Estimates from a network trained on simulations (not simulated directly)

When Ca2Rh3IrP4 (space group P-4m2) is calculated with ML-r²SCAN, the vt is 2.9 km/s.